Machine-learning estimates, not calculations

1. Im-3m Na(100) on F-43m YPtSb(100): ML-r2SCAN+rVV10 (remark: this method failed a lab check: work of separation) work of separation W_sep 0.95 J/m^2
2. R-3c AlF3 (0001)/Pnma PbBr2 (001) junction: ML-r2SCAN+rVV10 work of separation W_sep 0.33 J/m^2
3. Pnma ZrPtGe (101)/Fm-3m Fe3Al (111) junction: ML-r2SCAN+rVV10 work of separation W_sep 3.53 J/m^2
4. antifluorite-structured Na2O (111) covered by Pt3Sn (111): ML-r2SCAN+rVV10 (remark: this method failed a lab check: a work of adhesion's change between two substrates) work of separation W_sep 0.79 J/m^2
5. R3m NiS(10-11) on Fm-3m Ni(100): ML-r2SCAN+rVV10 work of separation W_sep 3.05 J/m^2
6. Fd-3m ScNi2 (110)/Pm-3m ThTe (100) junction: ML-r2SCAN+rVV10 work of separation W_sep 3.89 J/m^2
7. BaO-terminated cubic perovskite-structured BaSnO3 (001) covered by Ta (110): ML-r2SCAN+rVV10 (remark: this method failed a lab check: a work of adhesion's change between two substrates) work of separation W_sep 1.34 J/m^2
8. BN (0001) (layered boron nitride type) covered by Mo (110): ML-r2SCAN+rVV10 (remark: this method failed its lab check) work of separation W_sep 1.04 J/m^2
9. Pnma Sb2Se3 (100)/P42/mnm MnO2 (110) junction: ML-r2SCAN+rVV10 work of separation W_sep 0.64 J/m^2
10. Pm-3m RuAl (110)/Fm-3m LaTe (100) junction: ML-r2SCAN+rVV10 work of separation W_sep 2.09 J/m^2
11. Pm-3m VIr3(110) on Pa-3 PdSb2(110): ML-r2SCAN+rVV10 work of separation W_sep 3.99 J/m^2
12. P63/mmc Mo2GaC (0001)/R-3m RbLuO2 (0001) junction: ML-r2SCAN+rVV10 (remark: this method failed a lab check: work of separation) work of separation W_sep 0.44 J/m^2
13. P6/mmm NbB2(0001) on Pnnm InS(100): ML-r2SCAN+rVV10 (remark: this method failed a lab check: work of separation) work of separation W_sep 2.92 J/m^2
14. Cmcm ZrSi2 (010)/Pmn21 Cu2ZnSiS4 (010) junction: ML-r2SCAN+rVV10 (remark: this method failed a lab check: work of separation) work of separation W_sep 1.46 J/m^2
15. Pm-3m TbZn (100)/I41/a CaWO4 (001) junction: ML-r2SCAN+rVV10 (remark: this method failed a lab check: work of separation) work of separation W_sep 2.36 J/m^2
16. Pnma Ni3B(001) on Pbcn Mo2C(111): ML-r2SCAN+rVV10 work of separation W_sep 4.74 J/m^2
17. Fd-3m HfW2 (110)/P-62m TaN (10-11) junction: ML-r2SCAN+rVV10 work of separation W_sep 4.13 J/m^2
18. P4/mmm NbIr (100)/R-3m Sr2NBr (0001) junction: ML-r2SCAN+rVV10 (remark: this method failed a lab check: work of separation) work of separation W_sep 0.79 J/m^2
19. Fm-3m Rb2S (110)/Ibam SiS2 (010) junction: ML-r2SCAN+rVV10 work of separation W_sep 0.25 J/m^2
20. P4/mmm PdHg (101)/Pnma Li3PO4 (100) junction: ML-r2SCAN+rVV10 (remark: this method failed a lab check: work of separation) work of separation W_sep 0.54 J/m^2
21. Pnnm In4Se3(010) on P4mm PbTiO3(100): ML-r2SCAN+rVV10 work of separation W_sep 0.34 J/m^2
22. Pnma BaH2 (100)/Pmc21 InGaN2 (100) [wurtzite (11-20)] junction: ML-r2SCAN+rVV10 work of separation W_sep 1.96 J/m^2
23. P63/mmc Ti2AlN (10-10)/R-3m Bi (0001) junction: ML-r2SCAN+rVV10 work of separation W_sep 1.13 J/m^2
24. Pm-3m KMgF3 (100)/I-4 ZnGa2Se4 (001) junction: ML-r2SCAN+rVV10 work of separation W_sep 0.53 J/m^2
25. Fm-3m HoS (100)/I4/m Ti5Te4 (110) junction: ML-r2SCAN+rVV10 work of separation W_sep 0.82 J/m^2
26. Pm-3m TbMg(110) on R3c BiAlO3(11-20): ML-r2SCAN+rVV10 (remark: this method failed a lab check: work of separation) work of separation W_sep 3.68 J/m^2
27. Fd-3m Ti2C (110)/Cmcm NbB (010) junction: ML-r2SCAN+rVV10 work of separation W_sep 4.6 J/m^2
28. Pm-3n V3Sn (100)/Pnma Sr2Ge (100) junction: ML-r2SCAN+rVV10 (remark: this method failed a lab check: work of separation) work of separation W_sep 1.68 J/m^2
29. P4/mmm MnIr (110)/C2/m NbTe2 (10-1) junction: ML-r2SCAN+rVV10 work of separation W_sep 1.85 J/m^2
30. P4/nmm TaMoN (001)/F-43m BeS (100) junction: ML-r2SCAN+rVV10 (remark: this method failed a lab check: work of separation) work of separation W_sep 1.37 J/m^2
31. P63/mmc V2GaC (0001)/P-6m2 MoC (10-10) junction: ML-r2SCAN+rVV10 work of separation W_sep 6.54 J/m^2
32. Aea2 Si2CN4 (100)/R-3c RhF3 (10-14) junction: ML-r2SCAN+rVV10 work of separation W_sep 2.18 J/m^2